A fitted model's guesses for possibly hypothetical materials:

an ML model of the study of adsorption in HSE06+D4 (starting from r2SCAN's structures) run on BiFe(BO3)2 (space group R-3), (10-14) surface finished: ΔE_ads(CO) at the HSE06-D4 level = -0.27 eV
an ML model of the study of adsorption in HSE06+D4 (starting from r2SCAN's structures) run on V6AsP (space group F4132), (331) surface finished: HSE06+D4 adsorption energy of hydrogen = -1.39 eV
ML-RPBE run on LaScTe6 (1 0 0) (space group Pmmn) finished: energy of adsorption of HCOO (GGA-RPBE) = -1.09 eV
ML-RPBE run on Sr2CrRuO6 (space group Cmc21), (110) surface finished: energy of adsorption of CO (GGA-RPBE) = -0.88 eV
ML-r2SCAN meta-GGA run on Hf4Ta2Re2Os (space group P1), (100) surface finished: r2SCAN E_ad(H2O) = -1.10 eV
an ML model of the study of adsorption in HSE06 (starting from r2SCAN's structures) run on SrGa2O4 (0 0 1) (space group Pnma) finished: CO adsorption energy (HSE06) = -0.36 eV
an ML model of the study of adsorption in HSE06 (starting from r2SCAN's structures) run on CaRuGa2 (0 1 1) (space group Pnma) finished: adsorption energy E_ads of H at the HSE06 level = -0.73 eV
ML-r2SCAN meta-GGA run on DyFe2Cu (10-10) (space group P-3m1) finished: DFT-r2SCAN adsorption energy of atomic oxygen = -2.95 eV
ML-RPBE run on Co8Ag7Bi (1 0 0) (space group Pmm2) finished: energy of adsorption of OH (GGA-RPBE) = 0.30 eV
an ML model of the study of adsorption in HSE06+D4 (starting from r2SCAN's structures) run on ZrSiO4 (0 0 1) (space group P2/c) finished: ΔE_ads(OH) at the HSE06-D4 level = 1.76 eV
ML-r2SCAN meta-GGA run on Ca2MgNi4Ge3 (0 0 1) (space group P-4m2) finished: DFT-r2SCAN adsorption energy of atomic oxygen = -1.61 eV
an ML model of the study of adsorption in HSE06+D4 (starting from r2SCAN's structures) run on Hf2Au2V (0 0 1) (space group I4/mmm) finished: HSE06+D4 adsorption energy of sulfur = -2.15 eV